Surrogate-model predictions for materials that may not exist (not first-principles results).

ML-DFT (r2SCAN) run on ZnAg2GeTe2S2 (Pmn21), (0 1 0) surface finished: VBM depth below vacuum = 5.19 eV
ML-DFT (r2SCAN) run on GaSrSiSbN2 (P21/c), (1 1 0) surface finished: VBM depth below vacuum = 4.03 eV
ML-DFT (r2SCAN) run on AgPH2Se4 (P1), (0 1 1) surface finished: VBM depth below vacuum = 5.66 eV
ML-DFT (r2SCAN) run on Al2GaGeSiP3 (R3m), (11-20) surface finished: VBM depth below vacuum = 5.36 eV
ML-r2SCAN+rVV10 run on C13H13ClO5 (C2), (1 0 0) surface finished: VBM depth below vacuum = 5.43 eV
ML-r2SCAN+rVV10 run on C7H16B9N (Cc), (0 1 0) surface finished: VBM depth below vacuum = 5.77 eV
ML-r2SCAN+U run on FeBaTeO6 (P312), (11-22) surface finished: VBM depth below vacuum = 5.96 eV
ML-DFT (r2SCAN) run on NpY3O7 (C2221), (0 1 0) surface finished: VBM depth below vacuum = 4.65 eV
ML-DFT (r2SCAN) run on ordered Zn0.5Hg0.5Se (Pmc21), (1 1 0) surface finished: VBM depth below vacuum = 5.74 eV
ML-DFT (r2SCAN) run on InN (R-3), (11-20) surface finished: VBM depth below vacuum = 5.19 eV
ML-DFT (r2SCAN) run on MoMnLiO4F (Cc), (0 1 0) surface finished: VBM depth below vacuum = 5.28 eV
ML-DFT (r2SCAN) run on CaThNb2O8 (Cmm2), (110) surface finished: VBM depth below vacuum = 6.90 eV
ML-DFT (r2SCAN) run on Y2Ge2Te5 (P-3m1), (1 0 0) surface finished: VBM depth below vacuum = 5.12 eV
ML-DFT (r2SCAN) run on TaGa2Zn4SbN8 (Pm), (0 0 1) surface finished: VBM depth below vacuum = 5.63 eV
ML-r2SCAN+rVV10 run on AgYCaTe3 (Pnma), (2 0 1) surface finished: VBM depth below vacuum = 5.02 eV
ML-r2SCAN+rVV10 run on Ti2BiLiO6 (Pmc21), (2 1 0) surface finished: VBM depth below vacuum = 6.61 eV
ML-DFT (r2SCAN) run on ZrSi2N4 (Pbca), (1 0 0) surface finished: VBM depth below vacuum = 5.80 eV
ML-DFT (r2SCAN) run on Pb2GeI2 (C2/m), (1 0 0) surface finished: VBM depth below vacuum = 4.89 eV
ML-DFT (r2SCAN) run on ZnTa2O6 (P42/mnm), (110) surface finished: VBM depth below vacuum = 7.78 eV
ML-DFT (r2SCAN) run on In2TeS2 (I41md), (1 1 0) surface finished: VBM depth below vacuum = 5.78 eV
ML-r2SCAN+rVV10 run on CsAuTe (Cmcm), (100) surface finished: VBM depth below vacuum = 4.27 eV
ML-DFT (r2SCAN) run on TmNdS3 (P21/m), (0 1 1) surface (remark: 4f levels left out) finished: VBM depth below vacuum = 6.15 eV
ML-r2SCAN+rVV10 run on CaFe2O4-type strontium indate, (0 0 1) surface finished: VBM depth below vacuum = 5.54 eV
ML-DFT (r2SCAN) run on ordered Mg0.5Zn0.5Te (P-4m2), (1 1 2) surface finished: VBM depth below vacuum = 5.75 eV
ML-r2SCAN+rVV10 run on C7H12CuN5S3 (P21/m), (0 1 0) surface finished: VBM depth below vacuum = 4.89 eV
ML-DFT (r2SCAN) run on GdCeO2I2 (P4mm), (1 0 3) surface finished: VBM depth below vacuum = 3.46 eV
ML-DFT (r2SCAN) run on Ca3Mg2Cu2As4 (P-3m1), (0001) surface finished: VBM depth below vacuum = 2.76 eV
ML-DFT (r2SCAN) run on H8Os3C3N3O (P1), (101) surface finished: VBM depth below vacuum = 4.51 eV
ML-r2SCAN+U run on Mo2Cr2InO3F9 (R32), (01-18) surface finished: VBM depth below vacuum = 5.59 eV
ML-r2SCAN+U+rVV10 run on MoTl2KF6 (Fm-3m), (1 1 1) surface finished: VBM depth below vacuum = 4.11 eV
ML-r2SCAN+rVV10 run on Re2ZnN4 (Imm2), (0 1 0) surface finished: VBM depth below vacuum = 4.39 eV
ML-DFT (r2SCAN) run on Mo5MgCa3O14 (P321), (03-32) surface finished: VBM depth below vacuum = 4.40 eV